Estimates from a network trained on simulations for real and hypothetical materials (not simulated directly):

Calculations on a-Mg0.63Al0.33Si0.04O1.205 with an ML model of a learned potential yield a density of 2.89 g/cm³.
With ML-r²SCAN, we obtain for LiPr2Bi4SbO12 (space group #62) a hole mass of 2.76 m_e.
With ML-GW (G0W0 from r2SCAN), we obtain for francium cerium copper telluride (FrCeCuTe3) (space group #63) a predicted band gap of 1.28 eV.
Calculations on the (021) facet of copper scandium aluminum oxide (Cu2ScAlO4) (space group #15) with ML-r²SCAN yield a surface energy of 1.00 J/m².
With ML-r²SCAN, we obtain for Tc4O3N (space group #221) a shear modulus of 118 GPa.
With ML-r2SCAN+rVV10, we obtain for a-Si0.66Al0.17B0.17O1.83 (remark: a learned potential made the glass) a density of 2.21 g/cm³.
With ML-r²SCAN, we obtain for the interface between W3Sr and ZrO2, with 7 interfacial O atoms per nm² (remark: a learned potential made the glass) a unrelaxed work of separation of 2.69 J/m².
Calculations on a-AlSiOxNy (Al:Si = 70:30, O:N = 76:24) with an ML model of a learned potential yield a density of 2.85 g/cm³.
Calculations on Pd(111) bonded to Ta2C(01−11) with ML-r2SCAN+rVV10 (remark: this method failed a lab check) yield a work of separation of 4.45 J/m².
With ML-r2SCAN+rVV10 with HSE06 band edges, we obtain for I41/amd TbPO4(110) on Pnma SrCO3(001) (remark: 4f levels left out) a valence offset (film less substrate) of -0.73 eV.
With ML-HSE, we obtain for NaFe2AsO4F4 (space group R-3) a formation energy of -2.05 eV per atom.
Calculations on KLi(NH2)2 (space group #62) with ML-r2SCAN+rVV10 yield a mean electron effective mass of 0.48 electron masses.
Calculations on RuSeO (space group Pbca) with ML-r2SCAN+rVV10 yield a formation energy of -0.72 eV per atom.
With ML-RPBE, we obtain for the (001) facet of platinum hafnium germanide (Pt2HfGe) (space group #63) an adsorption energy of OH by RPBE of -1.03 eV.
Calculations on tantalum gallium carbide (Ta3GaC2) (space group #160) with ML-r²SCAN yield a bulk modulus of 241 GPa.
With ML-r²SCAN, we obtain for the Ca-Y-Ni compound CaY2Ni3 (space group #123) a shear modulus of 33.1 GPa.